Machine-learning estimates, not calculations

According to ML-predicted r2SCAN+rVV10, an orthorhombic ZrGe2(001)/GaSe(0001) (P-6m2) stack (remark: this method failed a lab check: work of separation) has a work of separation of 0.4 J/m^2.
At the ML-predicted r2SCAN+rVV10 level, a cubic InP(110)/orthorhombic AlO2H(100) stack shows a work of separation of 0.6 J/m^2.
According to ML-predicted r2SCAN+rVV10, a cubic Cs2TeBr6(111)/monoclinic LaNbO4(22-1) stack has a work of separation of 0.4 J/m^2.
According to ML-predicted r2SCAN+rVV10, a cubic Pt(111)/cubic LaRu2(111) stack has a work of separation of 3.9 J/m^2.
According to ML-predicted r2SCAN+rVV10, a hexagonal Hf(0001)/rhombohedral Bi2Se3(0001) stack (remark: this method failed a lab check: work of separation) has a work of separation of 2.6 J/m^2.
According to ML-predicted r2SCAN+rVV10, a hexagonal NbSi2(0001)/cubic NdSe(100) stack has a work of separation of 1.9 J/m^2.
According to ML-predicted r2SCAN+rVV10, a cubic Ca3SnO(100)/cubic NaBr(100) stack has a work of separation of 0.4 J/m^2.
At the ML-predicted r2SCAN+rVV10 level, P63/mmc Ru(10-10) on R32 Ni3Se2(10-11) shows a work of separation of 3 J/m^2.
According to ML-predicted r2SCAN+rVV10, a cubic Nb(110)/cubic TbMg(111) stack has a work of separation of 2.6 J/m^2.
According to ML-predicted r2SCAN+rVV10, Fm-3m LaBi(100) on Pm-3m HfRu(100) has a work of separation of 3.2 J/m^2.
At the ML-predicted r2SCAN+rVV10 level, Fm-3m Co2MnGa(110) on R-3m KTbS2(10-14) (remark: this method failed a lab check: work of separation) shows a work of separation of 1.3 J/m^2.
At the ML-predicted r2SCAN+rVV10 level, R-3m MgAl2Se4(0001) on C2/c LaNbO4(22-1) shows a work of separation of 0.6 J/m^2.
According to ML-predicted r2SCAN+rVV10, an orthorhombic FeAs2(010)/orthorhombic NaMgF3(010) stack has a work of separation of 0.5 J/m^2.
At the ML-predicted r2SCAN+rVV10 level, F-43m ScNiBi(100) on Fd-3m Ge(100) shows a work of separation of 1.8 J/m^2.
According to ML-predicted r2SCAN+rVV10, a cubic NbRh3(110)/cubic TmAu(110) stack has a work of separation of 3.8 J/m^2.
At the ML-predicted r2SCAN+rVV10 level, a hexagonal Co(0001)/hexagonal Tl(10-10) stack shows a work of separation of 2 J/m^2.
According to ML-predicted r2SCAN+rVV10, a cubic SmRh(110)/tetragonal NbIr(110) stack has a work of separation of 3.8 J/m^2.
At the ML-predicted r2SCAN+rVV10 level, VN(001) with an Y(0001) overlayer (remark: this method has passed no lab check, and failed one on pairs that react) shows a work of separation of 2.4 J/m^2.
At the ML-predicted r2SCAN+rVV10 level, a cubic CdS(100)/triclinic Nb2Se9(001) stack shows a work of separation of 0.3 J/m^2.
According to ML-predicted r2SCAN+rVV10, RuAl(110) on HfN(110) (rock salt structure) (remark: this method has passed no lab check, and failed one on pairs that react) has a work of separation of 3.7 J/m^2.
At the ML-predicted r2SCAN+rVV10 level, a rhombohedral PtCoO2(0001)/monoclinic Nb6C5(11-1) stack shows a work of separation of 5.3 J/m^2.
At the ML-predicted r2SCAN+rVV10 level, a TaN(10-10) (P-62m)/trigonal SrSb2O6(10-11) stack (remark: this method failed a lab check: work of separation) shows a work of separation of 3.2 J/m^2.
According to ML-predicted r2SCAN+rVV10, a hexagonal YInO3(10-10)/cubic SnF3(100) stack has a work of separation of 1.7 J/m^2.
According to ML-predicted r2SCAN+rVV10, a tetragonal Fe2B(101)/rhombohedral RbDyS2(10-11) stack (remark: this method failed a lab check: work of separation) has a work of separation of 1.1 J/m^2.
At the ML-predicted r2SCAN+rVV10 level, a tetragonal TaRu(110)/tetragonal TiAl3(112) stack shows a work of separation of 4.2 J/m^2.
At the ML-predicted r2SCAN+rVV10 level, P6/mmm SrPd5(10-10) on Fm-3m InTe(100) shows a work of separation of 2.2 J/m^2.
At the ML-predicted r2SCAN+rVV10 level, Mg-terminated MgB2(0001) with a Cd(0001) overlayer (remark: this method has passed no lab check, and failed one on pairs that react) shows a work of separation of 1.5 J/m^2.
At the ML-predicted r2SCAN+rVV10 level, Pm-3m MgAu(111) on P63/mmc Nb2AlC(0001) shows a work of separation of 3.2 J/m^2.
At the ML-predicted r2SCAN+rVV10 level, a monoclinic SrGa4O7(100)/orthorhombic BeSiN2(100) stack shows a work of separation of 2.9 J/m^2.
At the ML-predicted r2SCAN+rVV10 level, a cubic Ta3Al2C(100)/cubic SnTe(100) stack (remark: this method failed a lab check: work of separation) shows a work of separation of 1.9 J/m^2.
According to ML-predicted r2SCAN+rVV10, I4/mmm NbGa3(112) on Pm-3m FeNi3(110) has a work of separation of 4.1 J/m^2.
At the ML-predicted r2SCAN+rVV10 level, Fm-3m LaP(100) on Fm-3m SnF3(100) shows a work of separation of 0.9 J/m^2.